Formula  Symmetry  System  Method  Remark  Result
Cs2YAcSe4  P2/m  -  ML-r2SCAN+rVV10  -  hole mass 0.94 m_e
AlInAs₂(112) [zincblende (110)] deposited on AlN(0001)A  -  -  ML-r2SCAN+rVV10 with HSE06 band edges  -  valence offset (film less substrate) 2.32 eV
Al₂O₃ with an IrV metal gate  -  -  ML-DFT-r2SCAN  a learned potential made the glass  unrelaxed work of separation 2.50 J/m²
SrY₂Se₄  C2/m  -  ML-DFT-r2SCAN  -  hole mass 0.81 m_e
Sc₂Zr₂Ag  I4/mmm  -  an ML model of the bands' velocities (r2SCAN, with PBEsol's spin-orbit correction)  -  plasma energy in r2SCAN 3.23 eV
Mg₆NbO₈(102) slab  Pmma  -  ML-r2SCAN+rVV10  -  ionization potential 2.62 eV
ordered Mg₀.₅Zn₀.₅Te  Pmc2₁  neutral tellurium vacancy (VTe), Te-rich growth conditions  ML-DFT-r2SCAN  -  defect formation energy 3.52 eV
NdHg(100)/Ta₅B₆(111) junction  -  -  ML-r2SCAN+rVV10  this method failed a lab check  work of separation 3.16 J/m²